Surrogate-model predictions

We ran surrogate HSE06 hybrid DFT on As on N's site next to I on N's site in wurtzite AlN (P63mc) and found that its binding energy E$_{b}$ for As$_{\mathrm{N}}^{2+}$ + I$_{\mathrm{N}}^{2+}$ ⇌ (As$_{\mathrm{N}}$-I$_{\mathrm{N}}$)$^{4+}$ (positive = bound) is -1.08 eV.

When an interstitial Ni atom complexed with a W dopant on a Zr site in monoclinic zirconia is calculated with estimated HSE06 hybrid DFT, the binding energy E$_{b}$ for W$_{\mathrm{Zr}}^{2+}$ + Ni$_{\mathrm{i}}^{+}$ ⇌ (W$_{\mathrm{Zr}}$-Ni$_{\mathrm{i}}$)$^{3+}$ (positive = bound) is -0.15 eV.

When an interstitial H atom complexed with a S dopant on an O site in α-alumina (No. 167) is calculated with estimated HSE06 hybrid DFT, the binding energy E$_{b}$ for S$_{\mathrm{O}}^{0}$ + H$_{\mathrm{i}}^{-}$ ⇌ (S$_{\mathrm{O}}$-H$_{\mathrm{i}}$)$^{-}$ (positive = bound) is 0.17 eV.

When a Ga dopant on an O site complexed with a Ba dopant on a Sc site in bixbyite scandium oxide is calculated with ML-HSE06 hybrid DFT, the binding energy E$_{b}$ for Ba$_{\mathrm{Sc}}^{-}$ + Ga$_{\mathrm{O}}^{0}$ ⇌ (Ba$_{\mathrm{Sc}}$-Ga$_{\mathrm{O}}$)$^{-}$ (positive = bound) is 0.76 eV.

When W on Ga's site next to interstitial Be in zinc-blende GaAs (F-43m) is calculated with ML-predicted HSE06 hybrid DFT, the binding energy E$_{b}$ for W$_{\mathrm{Ga}}^{0}$ + Be$_{\mathrm{i}}^{2+}$ ⇌ (W$_{\mathrm{Ga}}$-Be$_{\mathrm{i}}$)$^{2+}$ (positive = bound) is 0.53 eV.

We ran ML-predicted HSE06 hybrid DFT on an interstitial Na atom complexed with an interstitial Na atom in zinc blende indium phosphide (No. 216) and found that its binding energy E$_{b}$ for Na$_{\mathrm{i}}^{+}$ + Na$_{\mathrm{i}}^{+}$ ⇌ (Na$_{\mathrm{i}}$-Na$_{\mathrm{i}}$)$^{2+}$ (positive = bound) is -0.31 eV.

We ran estimated HSE06 hybrid DFT on an interstitial F atom complexed with a Sr dopant on a Si site in 4H-silicon carbide and found that its binding energy E$_{b}$ for Sr$_{\mathrm{Si}}^{-}$ + F$_{\mathrm{i}}^{-}$ ⇌ (Sr$_{\mathrm{Si}}$-F$_{\mathrm{i}}$)$^{2-}$ (positive = bound) is 0.78 eV.

When an interstitial Ni atom complexed with a vacancy in diamond cubic silicon (No. 227) is calculated with ML-predicted HSE06 hybrid DFT, the binding energy E$_{b}$ for V$_{\mathrm{Si}}^{-}$ + Ni$_{\mathrm{i}}^{0}$ ⇌ (V$_{\mathrm{Si}}$-Ni$_{\mathrm{i}}$)$^{-}$ (positive = bound) is 1.48 eV.